Estimates, from a fitted model

For each compound: ML-estimated thermal conductivity [W/(m K)]; ML-estimated atomic volume [Å³ per atom]
Ba2GeSe3.5Te0.5: 0.73, 31.3
Cs1.6K0.4CdSe2: 0.54, 36.1
Mg0.95As0.05: 57, 22.7
IrGaBa3O6: 1.59, 15.50
PdCdNa: 73, 20.2
Sr6Se5O: 3.22, 28.1
Fe2Mg2O5: 10.2, 10.37
Cd3Al2O6: 5.6, 12.14
Y0.08Al0.92N: 8.6, 10.94
GdRb3Cl6: 0.96, 34.2
Re3S4Cl: 2.32, 21.0
NaRbSe: 1.27, 30.8
cubic Zr0.0364Ir0.8736Se2 [Pa-3, cubic]: 3.61, 19.11
Cu2SiO4: 5.4, 10.56
CoDySe2ClO6: 1.83, 15.49
Ag3Cr2HfYS8: 0.58, 19.38
orthorhombic AlCO3 [Pnma, orthorhombic]: 8.6, 9.07
CoCs6S4: 0.62, 37.5
CrCoO2: 10.1, 10.19
Ca4GdMgAl5O14: 2.53, 13.12
Cu3NbS3.52Se0.48: 2.85, 20.4
YHSe2: 2.85, 23.7
Ga8Fe4Tb: 10.1, 15.10
Ba2CaSb2: 1.14, 40.1